# Learned estimates of DFT results (not calculations)

## Mg4ZnAl (C2/c, monoclinic)
ML-DFT (r2SCAN) results
real relative permittivity (n² − k²) at 633 nm: -31.7

## tantalum monosulfide (P-6m2, hexagonal)
ML-DFT (r2SCAN) results
real relative permittivity (n² − k²) at 633 nm: -0.4

## K6Zn3Sn2Ge (P4/mmm, tetragonal)
ML-DFT (r2SCAN) results
real relative permittivity (n² − k²) at 633 nm: 7.7

## Zr3SnB (Cmcm, orthorhombic)
ML-DFT (r2SCAN) results
real relative permittivity (n² − k²) at 633 nm: 4.5

## Sc4Ru3Ta (R-3m)
ML-DFT (r2SCAN) results
real relative permittivity (n² − k²) at 633 nm: 1.7

## YMgGe2 (Pnma, orthorhombic)
ML-DFT (r2SCAN) results
real relative permittivity (n² − k²) at 633 nm: 5.6

## Ca2Au2Al3 (C2/m)
ML-DFT (r2SCAN) results
real relative permittivity (n² − k²) at 633 nm: -6.8

## ZrCo2SiC (Cmcm, orthorhombic)
ML-DFT (r2SCAN) results
real relative permittivity (n² − k²) at 633 nm: 4.0

## Co2PtSe6 (C2/m, monoclinic)
ML-r²SCAN+rVV10 results
real relative permittivity (n² − k²) at 633 nm: 8.6

## Ca5Zn6Ni4Ge5 (P6/mmm, hexagonal)
ML-DFT (r2SCAN) results
real relative permittivity (n² − k²) at 633 nm: -1.7

## Ag5Al2Bi (Immm, orthorhombic)
ML-DFT (r2SCAN) results
real relative permittivity (n² − k²) at 633 nm: -14.9

## ScPd4Zn3 (I4/mmm, tetragonal)
ML-DFT (r2SCAN) results
real relative permittivity (n² − k²) at 633 nm: -0.6

## CuCo (I41/amd)
ML-DFT (r2SCAN) results
real relative permittivity (n² − k²) at 633 nm: -10.8

## Y6Ga3SiGe2Pt (P3m1, trigonal)
ML-DFT (r2SCAN) results
real relative permittivity (n² − k²) at 633 nm: 2.2

## ScMgTi (P4/nmm, tetragonal)
ML-DFT (r2SCAN) results
real relative permittivity (n² − k²) at 633 nm: -9.0

## ZrPtNiAl (F-43m, cubic)
ML-DFT (r2SCAN) results
real relative permittivity (n² − k²) at 633 nm: 6.6

## MgCu2Ag2 (R-3m, rhombohedral)
ML-DFT (r2SCAN) results
real relative permittivity (n² − k²) at 633 nm: -14.7

## Ba5Ca3Sc2Zn3Ga4Pt3 (C2/m)
ML-DFT (r2SCAN) results
real relative permittivity (n² − k²) at 633 nm: -3.3

## AlNi3Ag3Sn8Ir (I4/mmm)
ML-DFT (r2SCAN) results
real relative permittivity (n² − k²) at 633 nm: -8.1

## ThNiCu2 (R-3m, rhombohedral)
ML-DFT (r2SCAN) results
real relative permittivity (n² − k²) at 633 nm: -3.8

## Ca8MgGa2Au2N2 (C2/m, monoclinic)
ML-r²SCAN+rVV10 results
real relative permittivity (n² − k²) at 633 nm: -0.1

## NbNi7Sb2 (I4/mmm, tetragonal)
ML-DFT (r2SCAN) results
real relative permittivity (n² − k²) at 633 nm: -9.0

## VW2Cr (P4/mmm)
ML-DFT (r2SCAN) results
real relative permittivity (n² − k²) at 633 nm: 2.1

## Ca2Pt4RhGe3 (P-4m2, tetragonal)
ML-DFT (r2SCAN) results
real relative permittivity (n² − k²) at 633 nm: -6.2